# Surrogate-model predictions (not first-principles results)

monoclinic CsBaLaMgTe4 [P21/m] was studied in ML-DFT-r2SCAN, where its optical dielectric constant calculated with r2SCAN equals 5.33.

P-3m1 MgO2H2(0001) on Cmce KO(111) was studied in ML-r²SCAN+rVV10 with HSE06 band edges, where its VBO (film − the substrate) equals -2.53 eV.

Within ML-DFT-r2SCAN, orthorhombic Li2Mg2Te3 [Cmcm] is found to have an optical dielectric constant calculated with r2SCAN of 4.86.

amorphous B0.8Nb0.2O1.7 on 4H-SiC was studied in ML-r²SCAN with hybrid band edges (remark: a learned potential made the glass; this method failed a lab check), where its CBO (insulator − the semiconductor) equals 1.07 eV.

Within ML-r²SCAN+rVV10, the Fe (110)/Si-terminated 312 MAX-structured Ti3SiC2 (0001) interface (remark: this method failed a lab check) is found to have a work of separation of 4.39 J m-2.

the CuZn (110)/monazite-structured LaPO4 (010) interface was studied in ML-r²SCAN+rVV10 (remark: this method failed a lab check), where its work of separation equals 0.51 J m-2.

Within ML-DFT-r2SCAN, the (001) surface of monoclinic Cu3Ta2O8 [C2/c] (from the bulk band edges) is found to have an E_vac − E_VBM of 6.77 eV.

monoclinic RbInP2O7 (rubidium indium pyrophosphate) [P21] was studied in ML-DFT-HSE06, where its static k value equals 6.8.

Within ML-r²SCAN+rVV10, orthorhombic RbInCl2F2 [Cmcm] is found to have a ΔH_f of -2.38 eV per atom.

cubic NaLi2Bi [Fm-3m] was studied in ML-DFT-HSE06, where its predicted bandgap equals 0.83 eV.

monolayer PtS2 on Sn(101) was studied in ML-r²SCAN+rVV10 with HSE06 band edges (remark: this method failed a lab check), where its electron injection barrier equals 0.78 eV.

The neutral oxygen vacancy (VO) in orthorhombic InCrMo2O8 [Pnna] (O-rich chemical potentials) was studied in ML-DFT-r2SCAN, where its defect formation enthalpy ΔH_f equals 4.40 eV.

amorphous GeCN:H (12 at.% Ge, 55 at.% C, 10 at.% N and 23 at.% H, mass density 2.733 g cm⁻³) was studied in ML-r²SCAN+rVV10 (remark: a learned potential made the glass), where its formation energy per atom equals 0.23 eV per atom.

Within ML-DFT-r2SCAN, amorphous Si57Al43 oxynitride with 39% N (remark: a learned potential made the glass) is found to have a formation energy per atom of -2.19 eV per atom.

Within ML-DFT-HSE06, monoclinic Li3Tl3PtO8 [C2/m] is found to have a predicted bandgap of 2.06 eV.

Within ML-r²SCAN+rVV10 with HSE06 band edges, Pm-3m SrMnO3(100) on P-3m1 MgBe2N2(0001) is found to have a VBO (film − the substrate) of -0.94 eV.

Within ML-r²SCAN+rVV10, bilayer ZrSnS4 (remark: this method failed a lab check) is found to have a work of separation of 0.262 J m-2.

Within ML-DFT-r2SCAN, tetragonal Si41C39 [P-4] is found to have an optical dielectric constant calculated with r2SCAN of 6.88.

Within ML-r²SCAN with HSE06 band edges, the carbon vacancy (VC) in monoclinic CaC2O4 (calcium oxalate) [P21/c] (remark: further charges may be stable) is found to have a (1+/0) defect level above the top of the valence band of 1.24 eV.

trigonal AlAgSb [P-3m1] was studied in ML-DFT-HSE06, where its predicted bandgap equals 0.00 eV.

SrCu4O8 [Cmcm] was studied in ML-PBEsol+U, where its static k value equals 12.0.

Within ML-r²SCAN+rVV10, the (001) surface of triclinic BaMgTa2O8 [P-1] is found to have an E_vac − E_VBM of 5.06 eV.

Within ML-DFT-r2SCAN, Cu solute in Au at 550 K is found to have a ΔG_seg at grain boundaries of -0.15 eV.

tetragonal LiTmO2 (lithium thulium oxide) [I41/amd] was studied in ML-DD-r²SCANH (remark: 4f levels left out), where its predicted bandgap equals 7.60 eV.